Estimated by a model fitted to DFT

compound & functional & remark & work of separation W$_{sep}$ [J/m²] \\
\hline
P6/mmm YGa$_{2}$(10$\bar{1}$1) grown on I4/mmm VNi$_{3}$(101) & ML-predicted r²SCAN+rVV10 & - & 3.78 \\
C2/m Ca3V2O8(11-2) on I-42m Cu2ZnGeSe4(103) & ML-predicted r²SCAN+rVV10 & - & 0.74 \\
R-3m BaTiF6(01-12) on Fm-3m RbI(100) & ML-predicted r²SCAN+rVV10 & - & 0.28 \\
P6/mmm NbAu2(11-20) on Fm-3m TiC(100) & ML-predicted r²SCAN+rVV10 & - & 2.76 \\
P2$_{1}$/c NdPO$_{4}$(001) grown on P6$_{3}$/mmc Sc$_{2}$O$_{2}$S(0001) & ML-predicted r²SCAN+rVV10 & - & 0.97 \\
P4$_{1}$32 Mo$_{3}$Al$_{2}$C(100) grown on Fm$\bar{3}$m PbS(100) & ML-predicted r²SCAN+rVV10 & this method failed a lab check: work of separation & 1.78 \\
Pm$\bar{3}$m Cu$_{3}$Au(100) grown on R$\bar{3}$m Sr$_{3}$V$_{2}$O$_{8}$(01$\bar{1}$2) & ML-predicted r²SCAN+rVV10 & this method failed a lab check: work of separation & 0.88 \\
P6$_{3}$/mmc MoSe$_{2}$(0001) grown on P2$_{1}$/c Ca$_{3}$WO$_{6}$(10$\bar{1}$) & ML-predicted r²SCAN+rVV10 & - & 0.39 \\
Pm$\bar{3}$m Pd$_{3}$Sn(100) grown on P4/nmm LaCuOS(102) & ML-predicted r²SCAN+rVV10 & this method failed a lab check: work of separation & 1.67 \\
F-43m CdS(110) on Fm-3m LiH(100) & ML-predicted r²SCAN+rVV10 & - & 0.44 \\
P-6m2 WC(11-20) on Pbam Ca2SnO4(010) & ML-predicted r²SCAN+rVV10 & this method failed a lab check: work of separation & 2.59 \\
Cmcm ZrTe5(010) on P-3m1 Pr2O2Se(0001) & ML-predicted r²SCAN+rVV10 & this method failed a lab check: work of separation & 0.43 \\